Neither calculated nor measured, every value below is a machine-learned model's estimate of what the named method would find. Some random noise has been added.

The entry for Br on the S sublattice directly beside one C atom in place of a host W atom in bulk 2H-WS2 (remark: all defects neutral) records the ML-estimated HSE06 defect-pair binding energy as about 1.9 eV.
Turning to the S_i defect in the first coordination shell of vanadium on the Ge sublattice in SiGe, ordered as zinc blende (the real alloy is random), the ML-estimated HSE06 pair binding energy (energy of the isolated neutral defects minus that of the neutral pair) amounts to about 2.4 eV.
For the defect-pair binding energy (all species neutral, positive for attraction) for Al at a site normally held by Ge adjacent to one Bi atom in place of a host Si atom in SiGe, ordered as zinc blende (the real alloy is random), the ML-estimated HSE06 value is about 1.4 eV.
Going by ML-estimated HSE06, the neutral binding energy (referenced to the two isolated neutral defects, positive if pairing is favoured) for the Ru-on-Mo substitution next to Ni at a site normally held by Mo in bulk 2H-MoS2 should be 0.6 eV.
